Surrogate-model predictions for materials that may not exist (not first-principles results).

With ML-r2SCAN, we obtain for Ba3Rh2Ge4 (C2/m) a shear modulus μ of 24.2 GPa.
Calculations on S-site Cl in Ag2Al2SeS3 (C2) (in the growth that favours it most) with ML-r²SCAN with HSE06 band edges (remark: further charges may be stable) yield a defect formation enthalpy with the Fermi energy at midgap of 0.86 eV.
Calculations on Y3AlP4 (I-42m) (temperature: 300) with ML-r²SCAN+rVV10 yield a mean κ_lat at 300 K with no phonon–isotope scattering (r2SCAN phonon BTE) of 6.4 W/(m·K).
Calculations on Li2LaBr5(2 1 0) surface (Pnma) with ML-r2SCAN yield an E_surf of 0.19 J/m².
With ML-r2SCAN, we obtain for CaV4O4(PO4)4 (Fmmm) a hole effective mass of 7.3 m₀.
With ML-r²SCAN+rVV10, we obtain for amorphous Te52Ni41Si7 oxide (remark: a learned potential made the glass) a Young's modulus (Y) of 55 GPa.
Calculations on Ba2Hf2ZrTi10Cr9O42 (P1) with ML-r²SCAN+U yield a shear modulus μ of 81 GPa.
Calculations on Sr2U2Ge2As(2 0 -1) surface (C2/m) with ML-r2SCAN yield a vacuum work function of 2.57 eV.
Calculations on RbLiMnO2 (C2/m) with ML-r²SCAN+U and HSE06 yield a static dielectric constant κ of 9.5.
With ML-r2SCAN, we obtain for Sc3SnBi2 (P6_3/mmc) a shear modulus μ of 30.8 GPa.
Calculations on Se on F's site in CaSiF6 (Fm-3m) with ML-r²SCAN with HSE06 band edges (remark: further charges may be stable) yield a (+1/0) CTL above the VBM of 3.63 eV.
With ML-r²SCAN+rVV10, we obtain for BaCuCl4 (P4_2/nnm) a shear modulus μ of 11.5 GPa.
With ML-HSE06, we obtain for Y2Ti2S7(1 1 1) surface (C2/m) (from the bulk band edges) an ionisation energy of 6.53 eV.
With ML-r²SCAN+rVV10 with HSE06 band edges, we obtain for K-site Ge in potassium hexaiodotellurate (K2TeI6) (P2_1/c) (remark: further charges may be stable) a (+1/0) CTL above the VBM of 1.18 eV.
With ML-HSE06 + SOC, we obtain for the InxAl1−xAs (x = 0.4375)/In0.4375Ga0.5625As0.8125P0.125Sb0.0625 heterojunction (substrate: Zn0.375Cd0.625Se(001)) (remark: this method failed a lab check) a valence-band edge of In0.4375Al0.5625As above that of In0.4375Ga0.5625As0.8125P0.125Sb0.0625 of -0.37 eV.
Calculations on Mg5Sn3O (P6_3/mcm) with ML-PBEsol yield a shear modulus μ of 17.2 GPa.
Calculations on amorphous Al67Au33 oxide with ML-r2SCAN (remark: a learned potential made the glass) yield a ΔEf of -2.47 eV atom⁻¹.
With ML-r²SCAN+rVV10, we obtain for Im-3m Na(110) on P-31m SrSb2O6(10-12) (remark: this method failed a lab check) a work of separation of 1.88 J/m².
With an ML model of a calculation of effective masses (r²SCAN on HSE06's structure, without spin-orbit coupling), we obtain for Ti3SnO8 (C222) an average hole effective mass of 3.16 m₀.
Calculations on C2H10N2O8P2Zn2 (C2/c) with ML-r²SCAN+rVV10 yield an electron effective mass m* of 0.67 m₀.
With ML-HSE06, we obtain for B on Si's site in Be2Si2AsP3 (C2) (remark: further charges may be stable) a (0/-1) CTL above the VBM of 0.04 eV.
Calculations on PbGe(0 1 1) surface (Pmma) with ML-r2SCAN yield a vacuum work function of 4.01 eV.
With ML-r²SCAN, quasi-harmonic to first order, we obtain for Nb2GaAgBO9 (P-1) a r2SCAN-calculated average linear thermal expansivity at T = 300 K of 5.4 ppm/K.
Calculations on NbNi3Se5 (P2_1/m) with ML-r²SCAN+rVV10 yield a Drude plasma frequency of 1.87 eV.